Values estimated by a neural network

Compound & Theory & Interfacial energy σ [J/m2] \\
\hline
Si(100)/CoSn2 interface & ML-DFT (r2SCAN) & 0.68 \\
CdS(10-10)/Co interface & ML-DFT (r2SCAN) & 1.83 \\
InGaAs2(001)/PtZn interface & ML-DFT (r2SCAN) & 0.89 \\
InGaAs2(001)/Yb interface & ML-DFT (r2SCAN) & -2.97 \\
BAs(110)/W2B interface & ML-DFT (r2SCAN) & 2.26 \\
Nb3Te on AlGaSb2(110) & ML-DFT (r2SCAN) & 0.68 \\
Si(111)/PdSn3 interface, with segregated Al & ML-DFT (r2SCAN) & 0.48 \\
HfMo2 on InAs(001) & ML-DFT (r2SCAN) & 0.34 \\
Pd3Sn on InAlAs2(001) & ML-DFT (r2SCAN) & 0.58 \\
Ga2AsSb(110)/Be interface & ML-DFT (r2SCAN) & 1.60 \\
CdS(0001)/ScSn2 interface & ML-DFT (r2SCAN) & -1.02 \\
TaGe2 on InAlP2(110) & ML-DFT (r2SCAN) & 1.14 \\
H-terminated diamond(100)/Ti5Ge3 interface & ML-DFT (r2SCAN) & 1.95 \\
Fe3Ge on Si(110) & ML-DFT (r2SCAN) & 2.02 \\
Nb3Sn on ZnO(0001) & ML-DFT (r2SCAN) & -1.49 \\
CdZnTe2(001)/IrGe interface & ML-DFT (r2SCAN) & 1.04 \\
GaSb(100)/RhSi interface & ML-DFT (r2SCAN) & 0.99 \\
H-terminated diamond(100)/TiH2 interface & ML-DFT (r2SCAN) & 1.79 \\
CdSe(0001)/Mo3Ge interface & ML-DFT (r2SCAN) & 1.25 \\
Ge(111)/LaIr2 interface & ML-DFT (r2SCAN) & 0.05 \\
Si(100)/Mg3La interface, with segregated As & ML-DFT (r2SCAN) & -0.23 \\
ZnO(10-10)/CaPb3 interface & ML-DFT (r2SCAN) & -1.08 \\
AlGaAs2(001)/LaPd3 interface & ML-DFT (r2SCAN) & 0.11 \\
CdSe(000-1)/ZrN interface & ML-DFT (r2SCAN) & 0.69 \\
AlN(0001)/Li interface & ML-DFT (r2SCAN) & 1.26 \\
Si(110)/Zr3Cu4Si2 interface, with segregated S & ML-DFT (r2SCAN) & 0.28 \\
c-BN(001)/TiAl2 interface & ML-DFT (r2SCAN) & 2.68 \\
CrP2 on diamond(001) & ML-DFT (r2SCAN) & 4.12 \\
AlAs(001)/CaSi interface & ML-DFT (r2SCAN) & -0.30 \\
O-terminated diamond(111)/Cu3Se2 interface & ML-DFT (r2SCAN) & -1.80 \\
AlGaN2(0001)/La3In interface & ML-DFT (r2SCAN) & -0.12 \\
CdSe(0001)/Pt3Te4 interface & ML-DFT (r2SCAN) & 0.54 \\